Neural-network predictions.

With ML-HSE06 + SOC, we obtain for the AlAs1−xPx (x = 0.0625)/In0.125Al0.8125Ga0.0625As0.375P0.625 interface, pseudomorphic on AlAs0.875Sb0.125(001) (remark: this method failed a lab check) a hole barrier from the first layer into the second of 0.06 eV.